# Surrogate-model predictions for materials that may not exist (not simulated directly)

CsFeSe2 (C2/c) (at 300 K) was studied in ML-r2SCAN+rVV10, where its isotopically pure lattice thermal conductivity equals 1.3 W/(m K).

ordered Mg0.5Zn0.5S (#31) (evaluated at temperature T = 300 K) was studied in ML-r2SCAN+rVV10, where its isotopically pure lattice thermal conductivity equals 15 W/(m K).

Within ML-r2SCAN meta-GGA, Cs2HfW3O12 (R-3m) (at 300 K) is found to have an isotopically pure lattice thermal conductivity of 2.4 W/(m K).

ordered Zn0.25Cd0.75Te (#215) was studied in ML-r2SCAN meta-GGA, where its mean lattice thermal conductivity with one isotope of each element at 300 K by the Boltzmann equation in r2SCAN equals 5 W/(m K).

ZnAl2Se4 (C2/m) (temperature: 300) was studied in ML-r2SCAN meta-GGA, where its mean lattice thermal conductivity with one isotope of each element at 300 K by the Boltzmann equation in r2SCAN equals 1.8 W/(m K).

CaFeGe2Mo2O12 (P-1) (at 300 K) was studied in ML-r2SCAN+U, where its isotopically pure lattice thermal conductivity equals 4 W/(m K).

La2HfSe5 (#12) (temperature: 300) was studied in ML-r2SCAN+rVV10, where its mean lattice thermal conductivity with one isotope of each element at 300 K by the Boltzmann equation in r2SCAN equals 1.6 W/(m K).

CdGaPSe (#160) (evaluated at temperature T = 300 K) was studied in ML-r2SCAN meta-GGA, where its isotopically pure lattice thermal conductivity equals 11 W/(m K).

WSiSe4 (#187) (evaluated at temperature T = 300 K) was studied in ML-r2SCAN+rVV10, where its isotopically pure lattice thermal conductivity equals 35 W/(m K).

Within ML-r2SCAN+U, Zn3CoCr8O16 (#115) (evaluated at temperature T = 300 K) is found to have an isotopically pure lattice thermal conductivity of 43 W/(m K).

Mg6P3N (#19) (evaluated at temperature T = 300 K) was studied in ML-r2SCAN+rVV10, where its isotopically pure lattice thermal conductivity equals 2.8 W/(m K).

AgPbIrS4 (I212121) (at 300 K) was studied in ML-r2SCAN meta-GGA, where its isotopically pure lattice thermal conductivity equals 1.8 W/(m K).

Sc2BrF5 (P4/mmm) (at 300 K) was studied in ML-r2SCAN meta-GGA, where its isotopically pure lattice thermal conductivity equals 4 W/(m K).

Rb2NaAg2F6 (#2) (evaluated at temperature T = 300 K) was studied in ML-r2SCAN meta-GGA, where its isotopically pure lattice thermal conductivity equals 0.9 W/(m K).

Within ML-r2SCAN+rVV10, ordered Sr3As1.5P0.5 (#137) is found to have a mean lattice thermal conductivity with one isotope of each element at 300 K by the Boltzmann equation in r2SCAN of 1.8 W/(m K).

BeHCl (Pa-3) (at 300 K) was studied in ML-r2SCAN+rVV10, where its isotopically pure lattice thermal conductivity equals 4 W/(m K).

LiYPtSn (#216) was studied in ML-r2SCAN meta-GGA, where its mean lattice thermal conductivity with one isotope of each element at 300 K by the Boltzmann equation in r2SCAN equals 3 W/(m K).

Within ML-r2SCAN meta-GGA, YAgTe2 (P3m1) is found to have a mean lattice thermal conductivity with one isotope of each element at 300 K by the Boltzmann equation in r2SCAN of 0.9 W/(m K).

Li2TaNbS4 (#187) was studied in ML-r2SCAN meta-GGA, where its mean lattice thermal conductivity with one isotope of each element at 300 K by the Boltzmann equation in r2SCAN equals 13 W/(m K).

RbHSeO4 (P1) (temperature: 300) was studied in ML-r2SCAN+rVV10, where its mean lattice thermal conductivity with one isotope of each element at 300 K by the Boltzmann equation in r2SCAN equals 0.8 W/(m K).

Within ML-r2SCAN meta-GGA, KTlSc2S4 (#187) (evaluated at temperature T = 300 K) is found to have an isotopically pure lattice thermal conductivity of 2.2 W/(m K).

Within ML-r2SCAN meta-GGA, CsLiSm2WO7 (#14) is found to have a mean lattice thermal conductivity with one isotope of each element at 300 K by the Boltzmann equation in r2SCAN of 2.3 W/(m K).

AuInSnS3 (#63) was studied in ML-r2SCAN meta-GGA, where its mean lattice thermal conductivity with one isotope of each element at 300 K by the Boltzmann equation in r2SCAN equals 1.1 W/(m K).

AgZnGaTe3 (Cm) was studied in ML-r2SCAN+rVV10, where its mean lattice thermal conductivity with one isotope of each element at 300 K by the Boltzmann equation in r2SCAN equals 2.9 W/(m K).

KSb2O4(PO4) (#15) (evaluated at temperature T = 300 K) was studied in ML-r2SCAN meta-GGA, where its isotopically pure lattice thermal conductivity equals 2.1 W/(m K).

Within ML-r2SCAN meta-GGA, Rb2GaAlS4 (Ibam) (at 300 K) is found to have an isotopically pure lattice thermal conductivity of 1.8 W/(m K).

LuN (#136) (evaluated at temperature T = 300 K) was studied in ML-r2SCAN meta-GGA, where its isotopically pure lattice thermal conductivity equals 45 W/(m K).

Within ML-r2SCAN+rVV10, Sc2SnTe4 (#12) is found to have a mean lattice thermal conductivity with one isotope of each element at 300 K by the Boltzmann equation in r2SCAN of 1.3 W/(m K).

Within ML-r2SCAN meta-GGA, AuInHfO5 (#15) (evaluated at temperature T = 300 K) is found to have an isotopically pure lattice thermal conductivity of 5 W/(m K).

TaInO4 (#124) (evaluated at temperature T = 300 K) was studied in ML-r2SCAN meta-GGA, where its isotopically pure lattice thermal conductivity equals 9 W/(m K).

K8Na3LiAs2P2 (#163) was studied in ML-r2SCAN+rVV10, where its mean lattice thermal conductivity with one isotope of each element at 300 K by the Boltzmann equation in r2SCAN equals 0.8 W/(m K).

Within ML-r2SCAN meta-GGA, Al5As3Se3 (Pmm2) is found to have a mean lattice thermal conductivity with one isotope of each element at 300 K by the Boltzmann equation in r2SCAN of 17 W/(m K).